Estimates from a network trained on simulations for materials that may not exist (not first-principles results):

- BaHf(BO3)2 (P-3m1), neutral barium-site vacancy, μ_Ba at the Ba-rich limit: ML-DFT-r2SCAN E_f 11.29 eV
- Zn7H12AgNAu3Cr (C2): ML-r²SCAN+rVV10 formation energy -0.05 eV per atom